Within ML-r²SCAN+U, a neutral yttrium vacancy defect in La2FeYO6 [P21/c, no. 14] (Y-rich) is found to have a change in total magnetization of 1.08 Bohr magnetons.